Estimates, from a fitted model

# ML-estimated Debye characteristic temperature [K]; ML-estimated formation enthalpy [eV per atom]
InGaZn$_{1.96}$Pb$_{0.04}$O$_5$ = 434 -2.0
Al$_9$Hf$_2$Yb = 423 -0.39
FePdIn3 = 242 -0.24
Cs$_6$GeSe$_4$ = 115 -1.2
Nb$_{0.62}$Ru$_{1.38}$ = 372 -0.16
HfNbN = 379 -1.3
Pb$_{0.16}$Sn$_{0.84}$S$_{0.7}$Te$_{0.3}$ = 199 -0.44
La$_3$Pt$_2$B$_2$N$_3$ = 290 -1.3
Y$_5$(GeBi)$_2$ = 245 -1.0
YCo10S2 = 383 -0.31
Yb$_2$Zr$_2$Te$_7$ = 166 -1.2
BiPd$_2$In = 172 -0.47
SrFe$_2$As$_{1.07}$P$_{0.93}$ = 323 -0.74
Al$_3$Sc$_{0.2}$Fe$_{0.8}$ = 553 -0.31
Na$_3$Te$_3$Sn = 156 -0.78
tetragonal TiAl$_2$Ir$_5$ (space group I4/mmm) = 345 -0.73
Er$_4$Ru$_{1.88}$Te$_{0.12}$In$_{0.98}$Ge$_4$ = 270 -0.8
CaSn$_4$In$_2$ = 172 -0.25
cubic CsAu$_2$ (space group Fd-3m) = 120 -0.29
Ba$_2$Cd$_2$NiAs$_2$O$_2$ = 213 -1.3
Sr$_2$SeO = 268 -2.7
Y0.1Mn2.56Ir5B2 (space group P4/mbm) = 316 -0.37
Ca$_3$SbAs = 290 -1.2
OGa5 = 293 -0.52
LuPd$_4$ = 265 -0.67
Ti$_3$Si = 436 -0.52
MnO$_3$ (manganese(VI) oxide) = 296 -1.0
BH7N9F3 = 281 -0.34
Be$_3$Si$_6$B$_2$O$_{18}$ = 789 -3.1
Zn$_2$Ni = 350 -0.24
Sn$_4$Pd$_2$S = 203 -0.47
SrIr$_{0.6}$Rh$_{1.4}$ = 232 -0.29